Surrogate-model predictions

IrSi(010) (Pnma)/Sn(110) (I4_1/amd) by surrogate r2SCAN+rVV10 -> work per unit area to separate the interface into two free surfaces 2.32 J/m^2